Crystal	Symmetry	Case	Functional	Remark	Result
FeMoO6Si	#102	absolute temperature 300 K	ML-r2SCAN+U	-	isotopically pure lattice thermal conductivity 14.1 W/(m K)
MgXe7I8F56	C2/m	(13-1) surface	ML-r2SCAN+rVV10	-	surface energy 0.17 J/m2
B1 SeZn	-	(110) surface	ML-r2SCAN meta-GGA	-	work function 5.30 eV
CaIn2O4	#227	In on the Ca site (InCa)	ML-HSE06 hybrid DFT	further charges may be stable	transition level above valence band (+1/0) 3.57 eV
Sr2Ni3Sn2	Pmma	Sr and Sn on each other's sites, charge: 0	ML-r2SCAN meta-GGA	-	energy to exchange two nearby atoms 2.05 eV
NiTe2/monolayer SnO junction	-	-	ML-r2SCAN+rVV10 with HSE06 band edges	this method failed a lab check	electron barrier 2.08 eV
AlInSc6	#123	-	ML-r2SCAN meta-GGA	-	shear modulus 43.3 GPa
Be17Mn2	#187	(10-11) surface	ML-DFT (PBEsol)	-	work function 4.68 eV
RbNa2AgO2	Pnnm	at 300 K	ML-r2SCAN meta-GGA	-	isotopically pure lattice thermal conductivity 2.00 W/(m K)
GaSb/In0.0625Al0.9375As0.0625Sb0.9375 on AlAs0.875Sb0.125(001)	-	-	ML-HSE06 + SOC	this method failed a lab check	electron barrier from the first layer into the second -0.19 eV
Y4Cu3H18Pd3	P6/mmm	-	ML-r2SCAN meta-GGA	-	resistivity at 300 K 31.0 μΩ cm
GdLu	P4/mmm	(211) surface	ML-r2SCAN meta-GGA	-	surface energy 1.09 J/m2
SeTe3Zn4	#215	Li substitutional on Zn (LiZn), at the chemical potential limit most favorable to the defect	ML-r2SCAN+rVV10 with HSE06 band edges	further charges may be stable	formation energy with Fermi level in mid gap -0.07 eV
amorphous 66GeO2·34TiO2	-	-	ML-r2SCAN with HSE06's shift	a learned potential made the glass; this method failed a lab check	predicted Tauc gap 4.70 eV
Ba2F7Sc	#14	neutral vacancy on the Sc sublattice (VSc), at the Sc-rich extreme	ML-r2SCAN meta-GGA	-	formation energy 16.29 eV
O10UY2Zr2	#166	-	ML-HSE06 hybrid DFT	-	predicted band gap 3.14 eV